# Machine-learning estimates for possibly hypothetical materials

Task: estimate the ML-DD-r2SCANH result for CaTiCO$_5$ (C2/c, No. 15).
Answer: bandgap difference (lowest direct − fundamental, DD-r2SCANH) 0.069 eV

Task: estimate the ML-DD-r2SCANH with spin-orbit coupling result for V2O3(SO4)2 (C2/c).
Answer: bandgap difference (lowest direct − fundamental, DD-r2SCANH) 0.019 eV